Estimates, from a fitted model

For each compound: ML-estimated band gap [eV]; ML-estimated Debye temperature [K]; ML-estimated polycrystalline bulk modulus [GPa]
PrSbS2Br2 is 2.16 188 30.5
Ti0.7Nb0.3O2 is 1.01 661 197
CrK2Se10 is 1.22 165 18.2
Tb3Ga0.15B0.85WO9 is 3.83 400 148
CaIrO4Rb3 is 1.18 232 43.7
AlIn5Cu2Ag2Te10 is 1.00 177 37.6
orthorhombic BaCsLaTe3 (Cmcm, No. 63) is 2.46 134 19.5
Sn0.2Ba0.8PbS2 (Pnma) is 1.74 194 37.8
Nd2Mo6W3S21 is 1.15 312 70
BiSb7Se12 is 1.01 176 33.7
Sn0.3Pb0.7F2 is 4.53 184 43.5
Ga4GeS12Sr4 is 3.28 285 43.7
Tl0.9Ag0.1BiSSe is 0.42 162 39.2
orthorhombic RbSe3SrZr (Cmcm, No. 63) is 1.54 197 34.8
K2S3Si is 3.75 230 19.8
MnGe0.08Ga1.92S4 is 3.45 308 49.6